## rhombohedral CrCd<sub>3</sub>O<sub>6</sub> (R-3, #148)
ML-r2SCAN meta-GGA results
bulk modulus: 139 GPa

## tetragonal Zn<sub>5</sub>Al<sub>3</sub>Sc<sub>6</sub>Cs<sub>3</sub>S<sub>20</sub> (P-4, #81)
ML-r2SCAN meta-GGA results
bulk modulus: 36.3 GPa

## tetragonal W<sub>2</sub>Sn<sub>2</sub>Cu<sub>11</sub>Th (I4/mmm, #139)
ML-r2SCAN meta-GGA results
bulk modulus: 148 GPa

## monoclinic MgCd<sub>2</sub>F<sub>9</sub> (C2, #5)
ML-r2SCAN+U results
bulk modulus: 40.6 GPa

## orthorhombic In<sub>5</sub>SrS<sub>8</sub> (Amm2, #38)
ML-r2SCAN+rVV10 results
bulk modulus: 46.3 GPa

## LuScTi2 (Fm-3m)
ML-DFT (PBEsol) results
bulk modulus: 71 GPa

## hexagonal Co<sub>2</sub>Si<sub>6</sub>Pt<sub>9</sub>Rh<sub>13</sub> (P6/mmm, #191)
ML-r2SCAN meta-GGA results
bulk modulus: 243 GPa

## orthorhombic Ba<sub>2</sub>LiKO<sub>4</sub> (Pbam, #55)
ML-r2SCAN+U results
bulk modulus: 57 GPa